At the ML-r2SCAN+rVV10 level, amorphous La54Sc46 oxide (remark: a learned potential made the glass) shows a Young's modulus of elasticity of 98 GPa.

According to ML-r2SCAN on a learned potential's paths, Mg diffusing interstitially in tetragonal Mg$_{2}$OS (I-42d, tetragonal) (ion charge: 2, path: the easiest) has a migration barrier of 1.1 eV.

According to ML-r2SCAN+rVV10, the (10-1) surface of KTlSe3 (P21/c) has a surface energy of 0.3 J/m^2.

At the ML-r2SCAN with HSE06 band edges level, the point defect $\mathrm{V_{S}}$ in tetragonal BeMgS$_{2}$ (P-4m2, tetragonal) (remark: further charges may be stable) shows an ε(0/-) − E$_{v}$ of 4.0 eV.

At the ML-RPBE level, rhombohedral MgO$_{3}$Sn(0001) (R-3, rhombohedral) shows a RPBE-calculated nitrogen adsorption energy ΔE_N* of 3.3 eV.

According to ML-r2SCAN+rVV10 with HSE06 band edges, the cubic SrTiO$_{3}$(100)/rhombohedral KErTe$_{2}$(0001) interface (remark: 4f levels left out) has a valence band offset E$_{v}$(SrTiO$_{3}$) − E$_{v}$(KErTe$_{2}$) of -3.2 eV.

According to ML-r2SCAN, the (100) surface of HfTaN3 (Pnma) has a valence band maximum below the vacuum level of 5.8 eV.

According to ML-r2SCAN+rVV10, rhombohedral ordered Cd$_{0.75}$Zn$_{0.25}$Br$_{2}$ (R-3m, rhombohedral) has a m$_{e}$* of 0.3 mₑ.

At the ML-r2SCAN+rVV10 level, NiAs-type STi(10-12) shows an electron work function of 3.6 eV.

At the ML model of a learned potential level, amorphous Ga9Ge5Sb2Te84 shows a specific mass of 5.6 g/cm^3.

According to ML-r2SCAN, tetragonal NOZr$_{4}$(110) (I4$_{1}$md, tetragonal) has an electron work function of 3.4 eV.

According to ML-r2SCAN, tetragonal As$_{3}$Mg$_{5}$(112) (I4/mcm, tetragonal) has an electron work function of 3.4 eV.

At the ML-r2SCAN level, a Ti$_{3}$SiC$_{2}$ contact on 6H-SiC(0001) shows a γ$_{int}$ of 0.4 J/m^2.

At the ML-r2SCAN level, amorphous SiO2/HfO2 with an oxide layer of 75% Ba and 25% Ag (remark: a learned potential made the glass; this method failed a lab check; the HfO2 is largely crystalline) shows a change in threshold voltage of -1.34 V.

At the ML-HSE06 level, triclinic BaN$_{12}$Ti$_{2}$ZnZr$_{6}$ (P-1, triclinic) shows an estimated VBM–CBM gap of 2.1 eV.

At the ML-HSE06 with spin–orbit coupling level, the HgCdS (Hg content 18.75%)/In$_{0.75}$Ga$_{0.25}$P$_{0.625}$Sb$_{0.375}$ interface, (110) orientation, at the in-plane lattice constant of InP (remark: this method failed a lab check) shows a valence band offset E$_{v}$(Hg$_{0.1875}$Cd$_{0.8125}$S) − E$_{v}$(In$_{0.75}$Ga$_{0.25}$P$_{0.625}$Sb$_{0.375}$) of -1.5 eV.

At the ML-r2SCAN level, orthorhombic Au$_{2}$HfMgO$_{4}$(001) (Pbcn, orthorhombic) shows an E$_{ads}$(N) from r2SCAN of 2.6 eV.

According to ML-r2SCAN+rVV10, orthorhombic F$_{10}$Hg$_{3}$O$_{4}$STa$_{2}$ (Fdd2, orthorhombic) has a m$_{e}$* of 1.3 mₑ.

At the ML-r2SCAN level, monoclinic BiGaZr$_{5}$(001) (Pm, monoclinic) shows a surface energy of 1.4 J/m^2.

According to ML-r2SCAN, tetragonal Ba$_{3}$GeN$_{2}$(001) (P4/mbm, tetragonal) has a surface energy of 0.4 J/m^2.

At the ML-r2SCAN with HSE06 band edges level, the point defect $\mathrm{Li_{Sn}}$ in orthorhombic AlLiS$_{4}$Sn (Imma, orthorhombic) (under the most favorable growth conditions for the defect) (remark: further charges may be stable) shows a formation energy with the Fermi level at midgap of 2.0 eV.

According to ML-r2SCAN+rVV10 with HSE06 band edges, monolayer GeS on NbN(100) (remark: this method failed a lab check) has a Schottky barrier Φ$_{n}$ of 0.6 eV.

At the ML-r2SCAN level, orthorhombic Cs$_{2}$Sb$_{2}$Zr(011) (Ibam, orthorhombic) shows a r2SCAN E$_{ad}$(CH$_{3}$) of 1.0 eV.

At the ML-r2SCAN level, hexagonal Ba$_{2}$O$_{9}$Rh$_{3}$ (P6$_{3}$/mmc, hexagonal) shows a shear modulus of 44 GPa.

According to ML-r2SCAN, orthorhombic O$_{8}$Sn$_{3}$Ti (Cmmm, orthorhombic) has a shear modulus of 104 GPa.

At the ML-r2SCAN+rVV10 level, glassy Hf$_{30.8}$Pb$_{3.8}$O$_{65.4}$ (remark: a learned potential made the glass) shows a formation energy per atom (E$_{form}$) of -3.5 eV/atom.

At the ML-HSE06 level, Cs2CeI2Br4 (P1) shows an estimated VBM–CBM gap of 2.0 eV.

According to ML-r2SCAN+rVV10 with HSE06 band edges, the trirutile Bi$_{2}$MgO$_{6}$(110)/cubic GaAs(111)B interface has a valence band offset E$_{v}$(Bi$_{2}$MgO$_{6}$) − E$_{v}$(GaAs) of -1.7 eV.

According to ML-r2SCAN+rVV10 with HSE06 band edges, the rhombohedral TlBiTe$_{2}$(01-12)/tetragonal AgLaOS(001) interface has a valence band offset E$_{v}$(TlBiTe$_{2}$) − E$_{v}$(AgLaOS) of 0.0 eV.

At the ML-HSE06 with spin–orbit coupling level, the In$_{0.125}$Al$_{0.875}$As$_{0.3125}$P$_{0.6875}$/AlAs interface, (001) orientation, at the in-plane lattice constant of GaAs (remark: this method failed a lab check) shows a valence band offset E$_{v}$(In$_{0.125}$Al$_{0.875}$As$_{0.3125}$P$_{0.6875}$) − E$_{v}$(AlAs) of -0.2 eV.

According to ML-r2SCAN+rVV10, tetragonal O$_{5}$Sn$_{3}$Ti (I4mm, tetragonal) has an estimated VBM–CBM gap of 1.3 eV.

At the ML-r2SCAN with hybrid band edges level, a Si$_{0.8}$La$_{0.2}$O$_{1.38}$N$_{0.35}$/Si$_{3}$Ge gate stack (remark: a learned potential made the glass; this method failed a lab check) shows a conduction band offset (Si$_{0.8}$La$_{0.2}$O$_{1.38}$N$_{0.35}$ relative to Si$_{3}$Ge) of 2.6 eV.